Students should remember that B3IrP3 has an ML-estimated smallest direct gap of 2.27 electronvolts.